A fitted model's guesses for known or invented materials (not simulated directly):

ML-r2SCAN with HSE06's shift run on melt-quenched amorphous Ta₁₉.₆Nb₇.₂Si₂O₇₁.₁ (remark: a learned potential made the glass; this method failed a lab check) finished: estimated Tauc gap = 4.44 eV
ML-r2SCAN with HSE06's shift run on melt-quenched amorphous SnGeSe (atomic ratio Sn:Ge:Se = 22:17:61) (remark: a learned potential made the glass; this method failed a lab check) finished: estimated Tauc gap = 1.24 eV
ML-r2SCAN with HSE06's shift run on melt-quenched amorphous La₂₅.₆Al₁₄.₄O₆₀ (remark: a learned potential made the glass; this method failed a lab check) finished: estimated Tauc gap = 5.38 eV
ML-r2SCAN with HSE06's shift run on melt-quenched amorphous AgSiTeSe (atomic ratio Ag:Si:Te:Se = 12:15:61:12) (remark: a learned potential made the glass; this method failed a lab check) finished: estimated Tauc gap = 0.52 eV